Estimated by a model fitted to DFT

At the surrogate r2SCAN+rVV10 level, F-43m GaP(111)B on P4mm BaTiO3(100) shows a work of separation of 1.1 J/m².

At the surrogate r2SCAN+rVV10 level, SiC(100) (F-43m) on Hg3S2Cl2(100) shows a work of separation of 2.5 J/m².

According to surrogate r2SCAN+rVV10, a CuAu(101)/Ca-terminated CaSnO3(010) (orthorhombic perovskite type) stack (remark: this method failed a lab check: a work of adhesion's change between two substrates) has a work of separation of 0.9 J/m².

According to surrogate r2SCAN+rVV10, BaNiO3(11-20) on K2PtCl6(100) has a work of separation of 0.5 J/m².